compound & symmetry & system & theory & remark & result \\
\hline
monoclinic GeMoSe$_5$ & P2$_1$ & - & ML-r²SCAN and r²SCAN+rVV10 & - & static permittivity 10 \\
La3Al6Co3Cu10 & Pm & - & ML-DFT (r2SCAN) & - & mean linear thermal expansion at 300 K 13 ppm/K \\
β-Ga2O3/β-Al1.5Ga0.5O3 on β-Al0.75In0.25GaO3(001) & - & - & an ML model of a dielectric-dependent hybrid + spin-orbit coupling & this method failed a lab check & hole barrier from the first layer into the second 0.3 eV \\
tetragonal Ca$_2$PdN$_2$ & I4/mmm & - & ML-r²SCAN and HSE06 & - & electronic permittivity 7.7 \\
Ti$_3$InC$_2$ MAX phase & - & - & ML-DFT (r2SCAN) & - & phonon-limited resistivity at 300 K 15 μΩ cm \\
Sr6SeSO12 & No. 160 & - & ML-DFT (r2SCAN) & - & mean electron mass 0.7 m_e \\
tetragonal zinc aluminum selenide (001)/cubic copper niobium selenide (100) junction & - & - & ML-r²SCAN+rVV10 with HSE06 band edges & - & valence offset (film less substrate) 0.1 eV \\
monoclinic YCu$_3$V$_4$O$_{12}$ & C2/m & - & ML-r²SCAN+U & - & shear modulus 105 GPa \\
monoclinic AlZrBr$_7$ & Pc & at 300 K & ML-r²SCAN+rVV10 & - & isotopically pure lattice thermal conductivity 0.30 W/(m K) \\
Na2PtO3 & Fddd & Eu on Pt's site & ML-r²SCAN with HSE06 band edges & further charges may be stable & transition level above valence band (+1/0) 1.0 eV \\
tetragonal lutetium niobate (LuNbO$_4$) & P4/mmm & - & ML-hybrid DFT (HSE06) & - & energy of formation -3.1 eV/atom \\
monoclinic Zn$_3$Mg$_4$O$_7$ & P2$_1$ & - & ML-DFT (r2SCAN) & - & electronic permittivity by r2SCAN 3.3 \\